# Learned estimates of DFT results for possibly hypothetical materials (not calculations)

## Zr₄CoO₉ in P1
ML-DFT (r2SCAN) results
remark: without LO-TO splitting
highest Γ-point phonon frequency: 725 1/cm

## AgBSe₂ in I-42d
ML-DFT (r2SCAN) results
remark: without LO-TO splitting
highest Γ-point phonon frequency: 578 1/cm

## CoBe₄CuO₆ in R3m
ML-r2SCAN+U results
remark: without LO-TO splitting
highest Γ-point phonon frequency: 897 1/cm

## AlInFeS₃ in P2₁/m
ML-DFT (r2SCAN) results
remark: without LO-TO splitting
highest Γ-point phonon frequency: 437 1/cm

## Te4As3Se4S3 in C2/m
ML-r2SCAN+rVV10 results
remark: without LO-TO splitting
highest Γ-point phonon frequency: 362 1/cm

## IrRhPO₆ in P-31c
ML-r2SCAN+U results
remark: without LO-TO splitting
highest Γ-point phonon frequency: 803 1/cm

## NiCoBaP₂ in I-4m2
ML-DFT (r2SCAN) results
remark: without LO-TO splitting
highest Γ-point phonon frequency: 357 1/cm

## double perovskite OsCrSr₂O₆ in R-3
ML-r2SCAN+U results
remark: without LO-TO splitting
highest Γ-point phonon frequency: 807 1/cm

## Cr5(AsO4)4 in P-1
ML-r2SCAN+U results
remark: without LO-TO splitting
highest Γ-point phonon frequency: 911 1/cm

## Tl₂Ge₃PtI₄Br₆ in P4/mmm
ML-r2SCAN+rVV10 results
remark: without LO-TO splitting
highest Γ-point phonon frequency: 222 1/cm

## PtAl2 in P42/mnm
ML-DFT (r2SCAN) results
remark: without LO-TO splitting
highest Γ-point phonon frequency: 364 1/cm

## SnTe₂ in I-42d
ML-r2SCAN+rVV10 results
remark: without LO-TO splitting
highest Γ-point phonon frequency: 195 1/cm